Estimates for ideal, clean interfaces

Task: estimate the estimated r²SCAN+rVV10 result for I4/mmm Hf3Te2(001) on I4mm Pb2ZrTiO6(110) [perovskite (100)] (remark: this method failed a lab check: work of separation).
Answer: work per unit area to separate the interface into two free surfaces 0.43 J/m^2

Q: What does estimated r²SCAN+rVV10 give for palladium(001)/C49-structured titanium disilicide (001) (remark: this method has passed no lab check, and failed one on pairs that react)?
A: The reversible work per unit area to separate the interface into two free surfaces is 4.7 J/m^2.

Q: What does estimated r²SCAN+rVV10 give for nickel(111)/vanadium disilicide (11−21) (remark: this method has passed no lab check, and failed one on pairs that react)?
A: The reversible work per unit area to separate the interface into two free surfaces is 4.78 J/m^2.

Q: What does estimated r²SCAN+rVV10 give for tetragonal yttrium disilicide (001) grown on orthorhombic BaPdS2(010) (remark: this method failed a lab check: work of separation)?
A: The work per unit area to separate the interface into two free surfaces is 0.59 J/m^2.